Surrogate-model predictions for known or invented materials:

According to ML-DFT-HSE06, glassy Sb–Te–S (13 at.% Sb, 39 at.% Te and 48 at.% S) (remark: a learned potential made the glass) has an estimated E_g (without band tails) of 1.5 eV.
According to ML-DFT-r2SCAN, Au in dilute solid solution in hexagonal Sr [No. 194] has a solution energy relative to the elemental solute of -0.7 eV.
At the ML-r2SCAN+rVV10 level, Na12AlPO10 [P21/c] shows a K_0 of 60 GPa.
At the ML-DFT-r2SCAN level, amorphous Si53Y36Ti11 oxynitride with 17% N (remark: a learned potential made the glass) shows a ΔE_f of -2.9 eV atom⁻¹.
At the ML-DFT-r2SCAN level, monoclinic Ca₂PtSn₂ [No. 12] shows a free-carrier plasma frequency of 3.4 eV.
According to ML-DFT-r2SCAN, a V_Ir⁰ center in cubic TaIrGa [No. 216] (Ir-rich) has an E_f of 2.6 eV.
At the ML-r2SCAN+rVV10 with HSE06 band edges level, P63/mmc Ti(10-10) on I4/mmm La2O2Te(103) (remark: this method failed a lab check) shows a Schottky barrier height for electrons of 0.7 eV.
At the ML-r2SCAN+rVV10 level, 2L-Ti₂CS₂ (remark: this method failed a lab check) shows an energy per unit area required to separate the layers of 0.36 J/m^2.
At the ML-r2SCAN+rVV10 level, Al(001) on ZrO2(110) (polar orthorhombic hafnia structure) (remark: this method failed a lab check) shows a reversible work per unit area to separate the interface into two free surfaces of 1.4 J/m^2.
At the ML-r2SCAN+rVV10 level, C10H10AgBr5P2 [Ibam] shows a CBM effective mass of 3 m_0.
At the ML-RPBE level, the (112) surface of orthorhombic Cu₂Au₄Ge [No. 65] shows an adsorption energy of atomic oxygen at the GGA-RPBE level of 1.2 eV.
At the ML-r2SCAN+rVV10 with HSE06 band edges level, Fm-3m Au(110) on Cmc21 Mg2PN3(100) (remark: this method failed a lab check) shows a Schottky barrier height for electrons of 3.8 eV.